Approximate values: calculated results with some random noise added.

[approximate HSE06] The E_seg (from bulk Si) for selenium occupying germanium or silicon sites at the interface of silicon grown on (001)-oriented Si0.75Ge0.25 (1.66×10¹⁴ per cm²) (remark: the alloy is an ordered stand-in) is -0.04 eV.
For the Mg(Hf)-N(O) associate in polar orthorhombic hafnium dioxide (Pca2_1), the E_rel (lowest found at r = 4.16 Å, q = -3, zero at the nearest pair) expected from approximate r2SCAN is about -0.5 eV.
Property: migration barrier for 3D diffusion; system: migration of the In(Ir)–V(Ir) pair in iridium (Ir) (Fm-3m, fcc); approximate r2SCAN value: about 3.26 eV.
Evaluating the migration barrier for 3D diffusion for diffusion of interstitial Ag in carborundum (SiC) (F-43m, 3C, 1+ charge state) with approximate HSE06 gives about 1.55 eV.
We consider Se substituting for Si in the amorphous Ti0.50(Si,Ge)0.50 film of a contact to Si0.5Ge0.5 (sample 4, site 1, 4 Ti and 3 Si neighbors), for which the approximate r2SCAN (VASP, relaxed) electron barrier height shift is 0.07 eV.
Next is a bilayer with MoSTe on top of InSe, where approximate r2SCAN+rVV10 with HSE06 band edges puts the conduction band lineup (MoSTe measured from InSe) at 0.87 eV.
Evaluating the energy for Ge-site substitution in the second atomic layer of Ge with respect to the main interfacial site for the GaAs/Ge(001) heterojunction with C replacing an interfacial Ge atom (1.55×10¹⁴ per cm²) with approximate r2SCAN gives about 0.01 eV.
The approximate r2SCAN value of the segregation energy normalised per defect for the Cl-doped Ir Σ7(123) grain boundary (small-volume substitutional site) is -1.46 eV.
If approximate r2SCAN is used for substitutional Mg on Ge or Si sites at the Ge/Si(110) interface (0.8×10¹⁴ per cm²), the resulting E_seg (from bulk Si) is -1.07 eV.
The E_seg (from bulk Si) that approximate r2SCAN assigns to Si0.5Ge0.5 on (111) Si with Se substitution for either Ge or Si at the interface (0.65×10¹⁴ per cm²) (remark: the alloy is an ordered stand-in) is -0.06 eV.
When the Ti(Mg)-H(i) associate in magnesia (MgO) (Fm-3m) is treated with approximate r2SCAN, the association energy (energy cost of separating the pair) for (Ti(Mg)–H(i)) (q = -1) from Ti(Mg) (q = 0) + H(i) (q = -1) is about 1.03 eV.
With exchange and correlation described by approximate HSE06, the energy change on moving the impurity from the main interface site to the N site in the second atomic layer of GaN for Sb replacing N at the interface between Al0.25Ga0.75N and the GaN(0001) substrate (2.85×10¹⁴ per cm²) is about 0.04 eV.
The conduction band lineup (BN measured from MoTeSe) obtained with approximate r2SCAN+rVV10 with HSE06 band edges for a bilayer with BN on top of MoTeSe is about 2.8 eV.
We consider the Cl(O)-Nb(Zr) associate in monoclinic zirconium oxide (P2_1/c), for which the approximate PBE0 (+2/+1) thermodynamic transition level above the valence band edge is 3.84 eV.
Turning to the Al(Si)-F(C) associate in 4H-carborundum, the approximate HSE06 association energy (energy cost of separating the pair) for neutral defects amounts to 4.4 eV.
For the Be(Ga)-N(O) associate in monoclinic gallia (remark: Be_Ga–N_O(+4) has rearranged away from the named sites; Be_Ga–N_O(+4) may not be converged; the host may rearrange around Be_Ga–N_O(+4)), the approximate HSE06 metastable (+5/+4) thermodynamic transition level below the conduction band edge is 4.19 eV.
